Task: estimate the ML-r2SCAN+rVV10 result for MgSiSe glass (atomic ratio Mg:Si:Se = 27:30:43) (remark: a learned potential made the glass).
Answer: formation energy per atom -0.76 eV/atom

Q: What does ML-r2SCAN+rVV10 give for amorphous Si71Fe16Zr13 oxide (remark: a learned potential made the glass)?
A: The formation energy per atom is -2.95 eV/atom.

Q: What does ML-r2SCAN give for CoFeTiB glass (atomic ratio Co:Fe:Ti:B = 38:21:9:32) (remark: a learned potential made the glass)?
A: The formation energy per atom is -0.12 eV/atom.

Task: estimate the ML-r2SCAN result for amorphous Ta70Fe21B9 (remark: a learned potential made the glass).
Answer: formation energy per atom 0.08 eV/atom

Task: estimate the ML-r2SCAN+rVV10 result for Ga37.6Hf2O60.4 glass (remark: a learned potential made the glass).
Answer: formation energy per atom -2.11 eV/atom

Task: estimate the ML-r2SCAN+rVV10 result for amorphous As10Ge13In12Te65 (remark: a learned potential made the glass).
Answer: formation energy per atom -0.03 eV/atom

Task: estimate the ML-r2SCAN result for AlWB glass (atomic ratio Al:W:B = 50:26:24) (remark: a learned potential made the glass).
Answer: formation energy per atom 0.04 eV/atom

Q: What does ML-r2SCAN+rVV10 give for SiC:H glass (10 at.% Si, 62 at.% C and 28 at.% H, mass density 2.089 g cm⁻³) (remark: a learned potential made the glass)?
A: The formation energy per atom is 0.28 eV/atom.

Task: estimate the ML-r2SCAN+rVV10 result for Zr–Sr–Si–O–N glass (25 at.% Zr, 14.6 at.% Sr, 3.4 at.% Si, 27.9 at.% O and 29 at.% N) (remark: a learned potential made the glass).
Answer: formation energy per atom -2.43 eV/atom

Task: estimate the ML-r2SCAN+rVV10 result for Mg16.7Ta11.1Te9.3O63 glass (remark: a learned potential made the glass).
Answer: formation energy per atom -2.54 eV/atom

Task: estimate the ML-r2SCAN+rVV10 result for Hf22.5Zr7.7Ti1.7Al1.7O66.4 glass (remark: a learned potential made the glass).
Answer: formation energy per atom -3.67 eV/atom

Q: What does ML-r2SCAN+rVV10 give for Ga–Mg–O–N glass (31.7 at.% Ga, 12.9 at.% Mg, 45.4 at.% O and 10 at.% N) (remark: a learned potential made the glass)?
A: The formation energy per atom is -1.95 eV/atom.

Q: What does ML-r2SCAN+rVV10 give for amorphous K46Si31B13Na10 oxide (remark: a learned potential made the glass)?
A: The formation energy per atom is -2.55 eV/atom.

Q: What does ML-r2SCAN+rVV10 give for Si–Al–O–N glass (23.1 at.% Si, 17.5 at.% Al, 33.3 at.% O and 26.1 at.% N) (remark: a learned potential made the glass)?
A: The formation energy per atom is -2.16 eV/atom.

Q: What does ML-r2SCAN+rVV10 give for amorphous As28Se65Ta7 (remark: a learned potential made the glass)?
A: The formation energy per atom is -0.14 eV/atom.

Task: estimate the ML-r2SCAN+rVV10 result for Ba30.9Y15.2O53.8 glass (remark: a learned potential made the glass).
Answer: formation energy per atom -3.16 eV/atom

Q: What does ML-r2SCAN+rVV10 give for Al21.6Mg13.7Ti6.2O58.5 glass (remark: a learned potential made the glass)?
A: The formation energy per atom is -3.16 eV/atom.

Q: What does ML-r2SCAN+rVV10 give for amorphous Sn63Ga29Ni8 oxide (remark: a learned potential made the glass)?
A: The formation energy per atom is -1.80 eV/atom.

Q: What does ML-r2SCAN+rVV10 give for amorphous Si48Mg48Cr4 oxide (remark: a learned potential made the glass)?
A: The formation energy per atom is -2.97 eV/atom.

Q: What does ML-r2SCAN+rVV10 give for Ta26.34Hf1.74Ti0.87O71.06 glass (remark: a learned potential made the glass)?
A: The formation energy per atom is -3.07 eV/atom.

Q: What does ML-r2SCAN+rVV10 give for AlInTe glass (atomic ratio Al:In:Te = 29:22:49) (remark: a learned potential made the glass)?
A: The formation energy per atom is -0.40 eV/atom.

Task: estimate the ML-r2SCAN+rVV10 result for amorphous Si60Hf34Ti6 oxynitride with 46% N (remark: a learned potential made the glass).
Answer: formation energy per atom -2.28 eV/atom

Task: estimate the ML-r2SCAN+rVV10 result for InAsSe glass (atomic ratio In:As:Se = 41:36:23) (remark: a learned potential made the glass).
Answer: formation energy per atom -0.32 eV/atom

Task: estimate the ML-r2SCAN result for NiMoB glass (atomic ratio Ni:Mo:B = 32:24:44) (remark: a learned potential made the glass).
Answer: formation energy per atom -0.13 eV/atom